| Formula | Symmetry | Method | Remark | Result |
|---|---|---|---|---|
| tetragonal Cu₅Pt₆Lu | I4mm | ML-r2SCAN | - | bulk modulus K 197 GPa |
| Si-terminated Ti₃SiC₂(0001) (312 MAX structure) covered by Fe(110) | - | ML-r2SCAN+rVV10 | this method failed a lab check | separation work 4.39 J m-2 |